{"compound": "Ag1 Bi1 Ca2 S4", "space_group": "Fmm2", "system": "Li incorporated on the Ca sublattice, at the defect's most favorable μ limit", "method": "ML-r2SCAN with HSE06 band edges", "remark": "further charges may be stable", "formation energy with Fermi level in mid gap [eV]": -0.16}
{"compound": "Hf6 O5 Ta2", "space_group": "C2/m", "method": "ML-r2SCAN, quasi-harmonic to first order", "mean linear thermal expansion at 300 K by r2SCAN [10⁻⁶/K]": 6.4}
{"compound": "Be1 In2 P4 Sn1", "space_group": "I4̄2m", "system": "(1 0 3) facet", "method": "ML-r2SCAN", "surface energy [J/m²]": 0.89}
{"compound": "Pd1 S1 Si1", "space_group": "P2₁3", "method": "ML-r2SCAN", "hole mass [m_e]": 0.40}
{"compound": "Bi1 Br1 O2 Sr1", "space_group": "Cmcm", "system": "N incorporated on the O sublattice", "method": "ML-DD-RSH-CAM", "remark": "further charges may be stable", "transition level above valence band (0/-1) [eV]": 2.23}
{"compound": "As7 Ni14 Zn1 Zr2", "space_group": "Cmce", "method": "ML-r2SCAN, quasi-harmonic to first order", "mean linear thermal expansion at 300 K by r2SCAN [10⁻⁶/K]": 12.5}
{"compound": "Bi1 Ca1 Se3 Sr1", "space_group": "C2/m", "method": "ML-HSE06", "predicted band gap [eV]": 0.68}
{"compound": "Ga6 Gd2 La6 O23 Rh2", "space_group": "C2/c", "method": "ML-G0W0 with spin-orbit coupling", "predicted band gap [eV]": 3.01}
{"compound": "Al1 Hg1", "space_group": "Pm3̄m", "method": "ML-r2SCAN", "shear modulus [GPa]": 13.0}
{"compound": "Br3 Sc1", "space_group": "R3̄", "method": "ML-r2SCAN and r2SCAN+rVV10", "static dielectric constant": 7.3}
{"compound": "In₀.₂₅Al₀.₃₇₅Ga₀.₃₇₅As/In₀.₀₆₂₅Ga₀.₉₃₇₅Sb heterojunction, pseudomorphic on In₀.₂₅Ga₀.₇₅Sb(001)", "method": "ML-HSE06 + spin-orbit coupling", "remark": "this method failed a lab check", "electron barrier from the first layer into the second [eV]": 0.39}
{"compound": "Ba2 C2 F3 Gd1 O6", "space_group": "Pbcn", "system": "temp. 300 K", "method": "ML-r2SCAN", "isotopically pure lattice thermal conductivity [W/(m K)]": 1.49}